Predictions of a model fitted to DFT for possibly hypothetical materials

amorphous Te-Ge-Sb (18 at.% Ge and 16 at.% Sb, balance Te) | ML-r2SCAN+D3 (remark: a learned potential made the glass) | ΔE<sub>f</sub> 0.0 eV/atom
amorphous SiMgON (32.8 at.% Si, 3.6 at.% Mg, 52.1 at.% O and 11.4 at.% N) | ML-DFT (r2SCAN) (remark: a learned potential made the glass) | ΔE<sub>f</sub> -2.5 eV/atom
amorphous aluminum strontium silicon oxide (Al<sub>0.39</sub>Sr<sub>0.37</sub>Si<sub>0.24</sub>O<sub>1.435</sub>) | ML-DFT (r2SCAN) (remark: a learned potential made the glass) | ΔE<sub>f</sub> -3.2 eV/atom
amorphous Al-Si-O (cation ratio Al:Si = 80:20) | ML-DFT (r2SCAN) (remark: a learned potential made the glass) | ΔE<sub>f</sub> -3.1 eV/atom
amorphous As16Ge7Se47Te30 | ML-r2SCAN+D3 (remark: a learned potential made the glass) | ΔE<sub>f</sub> 0.0 eV/atom
amorphous Ta42Al36Si22 oxide | ML-DFT (r2SCAN) (remark: a learned potential made the glass) | ΔE<sub>f</sub> -3.0 eV/atom
amorphous SiAlScON (27.7 at.% Si, 9.4 at.% Al, 1.9 at.% Sc, 38.4 at.% O and 22.6 at.% N) | ML-DFT (r2SCAN) (remark: a learned potential made the glass) | ΔE<sub>f</sub> -2.2 eV/atom
amorphous Ge18As15Ga26Se30Sb11 | ML-r2SCAN+D3 (remark: a learned potential made the glass) | ΔE<sub>f</sub> -0.2 eV/atom
amorphous La58Si37Ti5 oxynitride with 35% N | ML-DFT (r2SCAN) (remark: a learned potential made the glass) | ΔE<sub>f</sub> -2.7 eV/atom
amorphous aluminum silicon scandium oxide (Al<sub>0.54</sub>Si<sub>0.35</sub>Sc<sub>0.11</sub>O<sub>1.675</sub>) | ML-DFT (r2SCAN) (remark: a learned potential made the glass) | ΔE<sub>f</sub> -3.1 eV/atom
amorphous Te-As-Ge (34 at.% As and 15 at.% Ge, balance Te) | ML-r2SCAN+D3 (remark: a learned potential made the glass) | ΔE<sub>f</sub> 0.1 eV/atom
amorphous SiMgTiON (25.3 at.% Si, 13.7 at.% Mg, 2.5 at.% Ti, 36.9 at.% O and 21.6 at.% N) | ML-DFT (r2SCAN) (remark: a learned potential made the glass) | ΔE<sub>f</sub> -2.2 eV/atom